Estimates for ideal, clean interfaces

1. cubic Mo₃Ge(110)/orthorhombic ThS₂(011) stack: surrogate r2SCAN+rVV10 (remark: this method failed a lab check: work of separation) work per unit area to separate the interface into two free surfaces 2.37 J m-2